Surrogate-model predictions

antifluorite Ir2P(111) on tetragonal TiSb2(101)
functional: estimated r2SCAN+rVV10
work of separation W_sep: 2.7 J m⁻²

N-terminated MoN(11−20)/Ce(111) interface
functional: estimated r2SCAN+rVV10
remark: this method has passed no lab check, and failed one on pairs that react
work of separation W_sep: 3.53 J m⁻²

orthorhombic TiSi(001) on cubic Rb2O(110)
functional: estimated r2SCAN+rVV10
remark: this method failed a lab check: work of separation
work of separation W_sep: 1.54 J m⁻²

cubic Ir(111) on α-Ti3SiC2(0001)
functional: estimated r2SCAN+rVV10
work of separation W_sep: 6.29 J m⁻²